* Ga2MgSeS3 in P1, #1: ML-r2SCAN shifted to the HSE06 gap Abbe's number 17.3
* C8H20AgBiI5S in P-1: ML-r2SCAN+rVV10 shifted to the HSE06 gap Abbe's number 10.6
* GaLiSb4O8 in I-4, #82: ML-r2SCAN+U shifted to the HSE06 gap Abbe's number 19.2
* Ba4Hf2Ge2MoPdO17 in P1, #1: ML-r2SCAN shifted to the HSE06 gap Abbe's number 20.8
* Ti3H8S11OF in P-1, #2: ML-r2SCAN+rVV10 shifted to the HSE06 gap Abbe's number 8.0
* GdNd3(PO4)4 in Cm: ML-r2SCAN shifted to the HSE06 gap Abbe's number 85
* Zn2GeS2 in Imm2, #44: ML-r2SCAN+rVV10 shifted to the HSE06 gap Abbe's number 9.3
* Tl6RbK2Cs3F12 in P2/m, #10: ML-r2SCAN+rVV10 shifted to the HSE06 gap Abbe's number 26.4
* ReAgRa2O6 in Fm-3m, #225: ML-r2SCAN shifted to the HSE06 gap Abbe's number 9.0
* lanthanum zinc titanate in R-3, #148: ML-r2SCAN shifted to the HSE06 gap Abbe's number 32.1
* Rb2NaAlH6 in P63/mmc: ML-r2SCAN shifted to the HSE06 gap Abbe's number 27.0
* C14H14N4 in P-1: ML-r2SCAN+rVV10 shifted to the HSE06 gap Abbe's number 17.8